Machine-learning estimates, not calculations

Compound & Symmetry & System & Functional & Remark & Result \\
\hline
wurtzite BeO & - & Ge substituting for Be paired with interstitial Cl & ML-predicted HSE06 & - & stabilization energy of the pair in Ge_Be(0) + Cl_i(+1) → Ge_Be–Cl_i(+1) 2 eV \\
4H-SiC & - & interstitial N atom and B on the C sublattice side by side & ML-predicted HSE06 & - & binding energy for B_C(-1) + N_i(+1) → B_C–N_i(0) 1.85 eV \\
alpha-quartz SiO2 & - & N on O's site next to Re on Si's site & ML-estimated HSE06 & shallow levels aren't counted & transition level above valence band (+2/+1) 1.69 eV \\
LaAlO3 & R-3c & Fe migration by the interstitial mechanism, rhombohedral, charge +2 & ML-estimated HSE06 & - & rate-limiting migration barrier 2.12 eV \\